Machine-learning estimates, not calculations

YCu5(10-10) deposited on ZrH2(101) by ML-r2SCAN+rVV10 -> ideal work of separation (W_sep) 2.25 J/m^2
Pnma BaI2(001) on Pnma MgB4(001) by ML-r2SCAN+rVV10 -> ideal work of separation (W_sep) 0.51 J/m^2
CuAu3(100) deposited on KGa3(112) by ML-r2SCAN+rVV10 (remark: this method failed a lab check: work of separation) -> ideal work of separation (W_sep) 2.09 J/m^2
NiAl(110) deposited on monoclinic Ga2O3(100) by ML-r2SCAN+rVV10 (remark: this method failed a lab check: work of separation) -> ideal work of separation (W_sep) 1.06 J/m^2